Output of a DFT surrogate for possibly hypothetical materials (not calculations).

ML-r²SCAN+U run on MgFe2HfO6 (space group P321), calculated at 300 K finished: lattice contribution to the thermal conductivity = 5.9 W/mK
ML-r2SCAN run on xenotime-type DyAsO4, calculated at 300 K finished: lattice contribution to the thermal conductivity = 11.1 W/mK
ML-r2SCAN run on RbVO2(SO4) (space group P212121), at 300 K finished: lattice contribution to the thermal conductivity = 0.90 W/mK
ML-r2SCAN run on BaMgC7N10 (space group Imm2), calculated at 300 K finished: lattice contribution to the thermal conductivity = 1.51 W/mK
ML-r2SCAN run on Mg4Ti3Ga6GeO21 (space group P-1), calculated at 300 K finished: lattice contribution to the thermal conductivity = 6.5 W/mK
ML-r2SCAN run on BaGaAsO5 (space group P3121), at 300 K finished: lattice contribution to the thermal conductivity = 1.76 W/mK
ML-r2SCAN run on PtSn11O24 (space group Pmmm), calculated at 300 K finished: lattice contribution to the thermal conductivity = 29.8 W/mK
ML-r²SCAN+U run on BaO2 (space group I4/m), calculated at 300 K finished: lattice contribution to the thermal conductivity = 2.44 W/mK
ML-r2SCAN run on GeSi2S6 (space group C2/c), calculated at 300 K finished: lattice contribution to the thermal conductivity = 3.23 W/mK
ML-r2SCAN run on Lu2Pt2O7 (space group Fd-3m), calculated at 300 K finished: lattice contribution to the thermal conductivity = 14.6 W/mK
ML-r2SCAN run on N-phase NaNbO3, calculated at 300 K finished: lattice contribution to the thermal conductivity = 4.0 W/mK
ML-r2SCAN run on La3AlVSe7 (space group P6_3), calculated at 300 K finished: lattice contribution to the thermal conductivity = 1.39 W/mK
ML-r²SCAN+rVV10 run on GaAsS4 (space group I-4), calculated at 300 K finished: lattice contribution to the thermal conductivity = 5.4 W/mK
ML-r2SCAN run on BiScS3 (space group R3c), at 300 K finished: lattice contribution to the thermal conductivity = 2.07 W/mK
ML-r2SCAN run on CaGa2SiN4 (space group I-42m), calculated at 300 K finished: lattice contribution to the thermal conductivity = 22.8 W/mK
ML-r2SCAN run on CaCrH5 (space group Pmc2_1), calculated at 300 K finished: lattice contribution to the thermal conductivity = 6.6 W/mK